Estimates, from a fitted model

# ML-estimated energy gap [eV]; ML-estimated Young's modulus [GPa]; ML-estimated shear modulus [gigapascals]
Y1.5Sc0.5ZnS4 (yttrium scandium zinc sulfide) = 2.39 81 31
BiICl8 = 2.42 15.5 5.9
InAgGeS4 = 2.58 44.3 17
RhFeO3 (rhodium iron oxide) = 1.35 215 80
CsMo2S4Cl (space group C2/m) = 1.14 49.2 19
Cd0.75Hg0.25S (cadmium mercury sulfide) (space group P6_3mc) = 1.83 46.6 17
Li1.9Cs0.1SiO3 = 7.82 117 49
MgMnO2 (magnesium manganese oxide) = 4.29 209 90
CoSr2SeO6 = 3.03 129 51
TaNiPO2 = 0.83 225 90
Tl2Sr3Br2O5 = 2.21 61 24
Ba3SiP3 = 1.31 59 23
Cd0.19Hg0.01In2.4Ag0.4Te4 = 0.69 36.1 14
Ga2SnTe (gallium tin telluride) (space group I-42d) = 0.62 63 26
Cu2MoS13Tb6 = 1.64 93 36
NdLa4KTeO7 = 3.16 102 40